| compound | space group | theory | compression modulus [GPa] |
|---|---|---|---|
| Br4H6ClLiB2 | Pca21 | ML-r2SCAN+rVV10 | 9.2 |
| GaNi5Sc6 | Cmmm | ML-r²SCAN | 110 |
| Hf2Ni2Si3 | C2/m | ML-r²SCAN | 175 |
| MnRuF6 | R-3 | ML-r²SCAN | 26.9 |
| Ta9Nb5V3MoC18 | Pmma | ML-r²SCAN | 325 |
| Sn7PbS8 | R3 | ML-r2SCAN+rVV10 | 26.7 |
| NiNaRb2F6 | I4/mmm | ML-r2SCAN+U | 46.7 |
| ZnSr4Si3 | I4/mmm | ML-r²SCAN | 40.8 |